Estimates, from a fitted model

For each compound: ML-estimated Debye temperature θ_D [K]; ML-estimated volume per atom [Å³ per atom]; ML-estimated hardness [HV]; ML-estimated shear modulus G [GPa]; ML-estimated highest phonon frequency [cm⁻¹]
IrCo6Sn6: 351 16.50 877 77 281
H8Li3O24Se4V5: 412 10.75 399 27 1950
BiYZr: 210 26.0 317 34 182
GeOSe: 233 21.7 381 17 777
BeS0.85Se0.15: 622 14.69 593 64 635
As3BiCsGa9Se11: 217 26.3 320 21 302
Hf2Na2OSb2: 189 22.0 354 28 439
BiMgNi: 261 19.94 267 36 235
CaGe3Pt: 263 19.63 392 30 245
LaNi1.8Ru0.2: 216 17.04 469 31 249
Ge5Ni2Pt3 (Ibam, #72): 301 15.04 369 60 269
Ca2Ge2Mg: 349 24.2 430 36 285
NiSe2Tm6: 202 23.9 336 31 187
Ta1.1Ru0.9: 319 15.91 648 90 224
Au0.66Pt0.34Te2: 183 26.3 149 24 168
AlCoPd2: 335 13.63 345 61 283
Cu4RbSe3: 193 20.4 94 16 215
CGaMnTa (P6_3mc, #186): 414 12.56 510 100 651
Al2InLa2 (P4/mbm, #127): 269 27.0 357 34 276
Pd2PrSn: 193 20.4 349 23 168
MnNi(CoO2)4: 481 9.80 987 66 672
Co2In7Mg3: 252 20.6 294 35 263
TbAs5O14: 383 13.46 624 36 1024
Ta1.03Te0.06Se1.94: 196 22.0 275 27 278
ZnSnAs14: 252 24.1 348 24 287
Fe2InRh (I-4m2, #119): 280 14.48 363 48 222
MgZrGe: 402 19.32 527 62 312
Cd13Rh: 188 20.9 145 22 158
BaOs4P12: 484 15.94 1200 110 517
B2CePt2Si: 329 14.57 1026 78 785
Zr4.99Mn0.01ZnSn3: 328 21.1 600 70 267
RbCuZrSe2.85S0.15: 201 24.9 195 21 264